Machine-learning estimates, not calculations

baddeleyite-type hafnia, Li dopant on a Hf site paired with an In dopant on a Hf site (Li_Hf–In_Hf)
functional: surrogate HSE
association energy for (In_Hf–Li_Hf)^0 from In_Hf^- + Li_Hf^+ (isolated defects minus complex): 0.86 eV

4H-silicon carbide, Zn dopant on a Si site paired with a Ge dopant on a C site (Zn_Si–Ge_C)
functional: ML-predicted HSE
association energy for neutral pair from neutral constituents (isolated defects minus complex): 1.36 eV

α-aluminum oxide [R-3c], Mn interstitial paired with a F dopant on an O site (Mn_i–F_O)
functional: surrogate HSE
association energy for Fermi level in the middle of the gap (isolated defects minus complex): -0.24 eV

bixbyite indium(III) oxide [Ia-3], Ca dopant on an In site paired with a Be dopant on an In site (Ca_In–Be_In)
functional: ML-predicted HSE
association energy for (Be_In–Ca_In)^2+ from Be_In^+ + Ca_In^+ (isolated defects minus complex): 1.06 eV